Rough figures, taken from calculations and perturbed at random

Q: What does approximate HSE06 give for S migration by the interstitial mechanism in HfSiO4 (space group I41/amd) (zircon-type, charge -2) (remark: In r2SCAN a form with the displaced host atom further from the guest, or the host further rearranged, lies up to 0.7 eV below the lowest compact form)?
A: The rate-limiting migration barrier (along [0 0 1]) is 0.22 eV.

Task: estimate the approximate HSE06 result for Zn_int in charge state +2 in Si2N2O (orthorhombic).
Answer: energy barrier for diffusion (excluding formation) (along [0 0 1]) 0.58 eV

Q: What does approximate r2SCAN give for Y hopping via vacancies in Al2O3 (space group C2/m) (θ-phase, on Al's site, paired with a vacancy of Al, charge -3)?
A: The kinetic barrier to long-range diffusion (along [0 1 0]) is 3.18 eV.

Q: What does approximate r2SCAN give for interstitial Cr atoms in the +1 charge state in BN (hexagonal, unpaired electrons: 5)?
A: The activation energy for migration (within the (0 0 1) plane) is 0.15 eV.